Crystal; Functional; Remark; per-atom formation energy [eV per atom]
glassy SiCaON (27.2 at.% Si, 11.1 at.% Ca, 54.3 at.% O and 7.4 at.% N); ML-r2SCAN+rVV10; a learned potential made the glass; -2.9
amorphous W56B36Ti4Mo4; ML-r2SCAN; a learned potential made the glass; 0.0
amorphous Ge16In3Ga4Te77; ML-r2SCAN+rVV10; a learned potential made the glass; 0.0
melt-quenched amorphous Cr-P-Si (16 at.% P and 12 at.% Si, balance Cr); ML-r2SCAN; a learned potential made the glass; 0.0
glassy BZnON (28.5 at.% B, 20.7 at.% Zn, 25.4 at.% O and 25.4 at.% N); ML-r2SCAN+rVV10; a learned potential made the glass; -1.4
amorphous Ni75Al25; ML-r2SCAN; a learned potential made the glass; -0.3
glassy S-Sb-W (19 at.% Sb and 11 at.% W, balance S); ML-r2SCAN+rVV10; a learned potential made the glass; -0.2
glassy Se-As-Ag (42 at.% As and 13 at.% Ag, balance Se); ML-r2SCAN+rVV10; a learned potential made the glass; 0.0